Estimates, from a fitted model

Columns: ML-estimated second-order elastic constant C44 [GPa]; ML-estimated total thermal conductivity [W/(m K)]; ML-estimated melting point [kelvins]; ML-estimated volume per atom [Å³]
HfO [P-6m2], 169 17.7 3044 12.2
Nb3.7Al0.3, 23.5 17.3 2184 17.9
Nb0.82Mo0.18, 29.8 49.4 2418 17.5
Li3NaCr2O8, 25.3 2.71 953 12.5
DyNi2Ru2, 59 20.5 1654 15.3
Ir0.51As0.49O2, 86 15.0 1303 11.3
Cs3N, 1.67 0.77 571 44
SrB12, 177 35.5 2384 8.5